The following values are all machine-learning estimates of the named functional's results, rather than calculations or measurements. Some random noise has been added.

Result for Fe on the Hf site complexed with Ge on the Si site in zircon-type hafnium silicate, ML-estimated DFT-HSE06 level, binding energy E_b (neutral defects, > 0 is attractive): about 0.9 eV.
The entry for Se substituting for Ge at the junction of Pt5Ga3 (relaxed from COD 1523253) and Ge(001) (remark: an idealized interface) records the ML-estimated DFT-r2SCAN interfacial dopant segregation energy as -2.0 eV.
Entry for the Ni(111)/rutile-structured RuO2(110) interface after the addition of Mn at an areal density of 11.5 nm^-2 (remark: not checked against measurements): ML-estimated DFT-r2SCAN work of adhesion (energy per area to part the interface into relaxed surfaces, leaving the impurity where the energy is lower) = 3.84 J/m^2.
In the case of one Co atom in an interstitial position at the interface between V3Pt and Si(111) (remark: an idealized interface), the segregation energy from ML-estimated DFT-r2SCAN is -2.39 eV.
The ML-estimated DFT-r2SCAN prediction for the relaxed adhesion energy (work per area to split the interface, minimized over which surface keeps the impurity) of Bi(0001) on TiSi2(010) (C49 type) with Cl at an areal density of 13.3 nm^-2 between them (remark: not checked against measurements) is 0.2 J/m^2.
At the ML-estimated DFT-HSE06 level, the complex binding energy for neutral pair from neutral constituents (energy released on pairing) for interstitial C next to interstitial Na in alpha-quartz GeO2 (P3121) is 3.54 eV.
Within the ML-estimated DFT-r2SCAN approximation, the interfacial segregation energy for substitutional Mg on the Si site placed at the Ga-on-Si(110) interface (remark: an idealized interface) takes the value -1.7 eV.
The ML-estimated DFT-HSE06 number for the neutral-interstitial binding energy of the defect in α-Ge made by adding the Au interstitial to a vacancy with one Si on neighbouring lattice sites is 4.7 eV.
[ML-estimated DFT-HSE06] The pairing energy (neutral defects, positive means attraction) for W on Si's site next to interstitial Zr in zinc-blende SiGe (F-43m, an ordered alloy) is about 2.1 eV.
The work of separation that ML-estimated r²SCAN+rVV10 assigns to Mo(110) bonded to X1 oxyorthosilicate-structured La2SiO5(-101) with N at 0.67 monolayer coverage in between (remark: this method failed a lab check: a work of adhesion's change between two substrates) is 1.1 J/m^2.
Property: solute segregation energy (energy with the dopant at its preferred interface site less that with it in the semiconductor); system: the Se-on-Si substitution at the Si(111) face beneath a layer of ScPt (remark: an idealized interface); ML-estimated DFT-r2SCAN value: about -1.6 eV.
Turning to substitutional S on the Si site at the junction of YPd3 (relaxed from COD 1522384) and Si(001) (remark: an idealized interface), the ML-estimated DFT-r2SCAN interfacial segregation energy amounts to about -2.0 eV.
The ML-estimated DFT-HSE06 prediction for the E$_{bind}$ for neutral defects (positive = bound) of the Pd-W pair (Pd$_\text{Zr}$–W$_\text{Hf}$) in HfZrO$_{4}$ (Pc, #7, ordered alloy structure) is 1.8 eV.
For a complex of the Ta interstitial and a substitutional Cl impurity (Taᵢ–Cl_Ge) in α-germanium, we find the ML-estimated DFT-HSE06 association energy for neutral pair from neutral constituents (positive = bound) to be 2.4 eV.
